Task: estimate the ML-r2SCAN+rVV10 result for MnPSe3 (C2/m) (at 300 K).
Answer: median phonon group velocity (heat-carrying modes) 2.2 km/s

Q: What does ML-r2SCAN+rVV10 give for C₁₀H₁₇F₃O₅ (No. 2)?
A: The V/N is 8.3 Å3/atom.

Q: What does ML-r2SCAN meta-GGA give for SnGaCu₂Ba (No. 44)?
A: The ε″ (interband, 5 eV) is 5.9.

Task: estimate the ML-r2SCAN meta-GGA result for MgCo2S4 (Fd-3m).
Answer: net magnetic moment μ 0.00 μB per atom

Task: estimate the ML-r2SCAN meta-GGA result for Ca6Zr3VP8 (P21/m).
Answer: absorption cross section per particle volume (C_abs/V) for a small sphere immersed in water, 700 to 1350 nm 5.6 μm²/μm³

Task: estimate the ML-r2SCAN meta-GGA result for Cu₃In₇ (No. 12).
Answer: F_vib(1000 K) -535 meV atom⁻¹

Task: estimate the ML-r2SCAN meta-GGA result for SnLu₈Ge₅ (No. 82).
Answer: elastic stiffness C11 155 GPa